Learned estimates of DFT results for possibly hypothetical materials.

When the (001) surface plane of Al6CoY2 [Cmce, No. 64] is calculated with ML-r2SCAN meta-GGA, the E_surf is 1.44 J m⁻².

We ran ML-r2SCAN meta-GGA on the (101) surface plane of MoNaN2 [Pbca, No. 61] and found that its E_surf is 0.73 J m⁻².